Surrogate-model predictions

With ML-HSE06, we obtain for the (Cl_Si + N_i) complex in 4H-SiC (remark: shallow levels aren't counted) a (−/0) defect level above the top of the valence band of 2.52 eV.

With ML-predicted HSE06, we obtain for La on Zr's site next to Na on Hf's site in HfZrO4 in Pc (an ordered alloy) (remark: shallow levels aren't counted) a (4−/2−) defect level above the top of the valence band of 1.84 eV.

With surrogate HSE06, we obtain for the (P_Si + S_O) complex in quartz (SiO2) in P3_221 (remark: shallow levels aren't counted) a (−/+) defect level above the top of the valence band of 5.55 eV.

With estimated HSE06, we obtain for Be on Zr's site next to Ca on Zr's site in monoclinic ZrO2 in P21/c (remark: shallow levels aren't counted) a (0/+) defect level above the top of the valence band of 0.72 eV.

With ML-estimated HSE06, we obtain for the (Ni_Al + Cu_i) complex in alpha-Al2O3 in R-3c (remark: shallow levels aren't counted) a (2+/3+) defect level above the top of the valence band of 0.14 eV.

With ML-estimated HSE06, we obtain for the (V_La + Cu_i) complex in hexagonal La2O3 in P-3m1 (remark: shallow levels aren't counted) a (0/+) defect level above the top of the valence band of 1.18 eV.

With surrogate HSE06, we obtain for interstitial Cr next to interstitial K in diamond cubic Si in Fd-3m (remark: shallow levels aren't counted) a (+/2+) defect level above the top of the valence band of 0.69 eV.

With ML-predicted HSE06, we obtain for the (P_O + Cl_i) complex in c-In2O3 (remark: shallow levels aren't counted) a (2+/4+) defect level above the top of the valence band of 1.31 eV.

Calculations on B on Ga's site next to interstitial Cu in wurtzite GaN in P63mc with ML-HSE06 (remark: shallow levels aren't counted) yield a (+/2+) defect level above the top of the valence band of 0.81 eV.

With estimated HSE06, we obtain for a substitutional Zr impurity at the Zn site complexed with vanadium at an interstitial site in sphalerite (ZnS) (remark: shallow levels aren't counted) a (3+/4+) defect level above the top of the valence band of 0.69 eV.

Calculations on the (P_Al + S_N) complex in AlN with ML-estimated HSE06 (remark: shallow levels aren't counted) yield a (+/3+) defect level above the top of the valence band of 2.82 eV.

Calculations on a vacancy of Hf next to a vacancy of Hf in HfO2 in Pca21 with ML-HSE06 (remark: shallow levels aren't counted) yield a (−/0) defect level above the top of the valence band of 1.62 eV.